Read every value below as a machine-learned estimate of what the stated method would give, not as a calculation or measurement. Some random noise has been added.

Modelling Hf3Si2 on Si(001) with P at a site normally held by Si at the interface (remark: an idealized interface) with ML-predicted r2SCAN, one finds that the interface segregation energy is -1.2 eV.
This section concerns an interface holding F impurities at 1.3e15 cm⁻² between Cu(111) and molybdenum disilicide-type WSi2(001) (remark: this method has passed no lab check, and failed one on pairs that react), whose interfacial work of separation in ML-predicted r2SCAN+rVV10 is 0.5 J/m².
Checked the ML-predicted HSE06 defect-pair binding energy (all species neutral, positive for attraction) for a defect pair in Si3N4 (P63/m) with Sb occupying one N site next to As occupying one Si site and got 1.0 eV.
Evaluating the pair binding energy (neutral charge states, negative if unbound) for Si substituting for Sr in the first coordination shell of Cl on the O sublattice in SrTiO3 (I4/mcm) with ML-predicted HSE06 gives 0.2 eV.
Method: ML-predicted r2SCAN; property: relaxed work of separation (impurity left on the energetically preferred surface); structure: the Ir(111)/rhombohedral MoB2-type MoB2(10-14) junction incorporating 8.6 atoms of H per square nanometre (remark: not checked against measurements); value: about 2.0 J/m2.
In ML-predicted HSE06, the cluster binding energy (isolated neutral vacancy and dopants minus the neutral cluster) associated with a cluster of one Ga and one Sb substituted next to a vacancy in Si (Fd-3m) is about 2.9 eV.
When the S interstitial immediately neighbouring the C_Si substitutional defect in α-quartz SiO2 is treated with ML-predicted HSE06, the neutral-state binding energy is about 2.5 eV.
At the ML-predicted HSE06 level, the overall cluster binding energy (all species neutral, positive when more stable than the fully separated parts) for a monovacancy with four As substituted in its first shell in Si (Fd-3m) is about 7.34 eV.
When the N-on-Si substitution at the interface of Si(110) with an overlayer of VSi2 (CrSi2 type) (remark: an idealized interface) is treated with ML-predicted r2SCAN, the energy of segregation (dopant at the optimal interface site minus dopant in the semiconductor) is about -2.90 eV.
The work of separation (relaxed separated slabs minus the joined interface, per unit area, with the impurity on its preferred side) for a layer of Ir(111) on a substrate of RuB2(110) (ruthenium diboride structure) with C at a coverage of 0.55 ML sandwiched between them (remark: not checked against measurements), according to ML-predicted r2SCAN, is 3.1 J/m2.
In the ML-predicted r2SCAN description of a substitutional Sn atom at the Cr/Ge(111) interface (remark: an idealized interface), the dopant segregation energy is about 0.0 eV.
The value we adopt for the ML-predicted r2SCAN segregation energy (minimum dopant energy over interface sites minus its energy within the semiconductor) of an interface between amorphous TiO2 and Si(001) containing one F atom in an interstitial position (remark: an idealized interface; a learned potential made the glass) is -2.21 eV.
Estimated binding energy (cost of moving the two defects far apart, all species neutral) for a defect pair in germanium with an extra Li atom between lattice sites next to Bi substituting for Ge (ML-predicted HSE06): 0.5 eV.
For Si containing an interstitial Co atom attached to a monovacancy with one In substituted in its first shell, the neutral-interstitial binding energy expected from ML-predicted HSE06 is 2.48 eV.
In ML-predicted r2SCAN, the segregation energy per atom (most stable interface position minus a position inside the semiconductor) associated with S at a site normally held by Si at the Si(001) face beneath a layer of NbGe2 (remark: an idealized interface) is -2.48 eV.
With ML-predicted HSE06, the complex binding energy (sum of the two neutral formation energies minus that of the neutral pair) for a complex of substitutional Fe on the Ge site and F occupying one Si site at nearest-neighbour separation in SiGe, ordered as zinc blende (the real alloy is random) is 1.72 eV.
